ML-r²SCAN predicts that K2Ti6O13 [C2/m] (at 300 K) has a lattice thermal conductivity (c) of 4 W/(m K).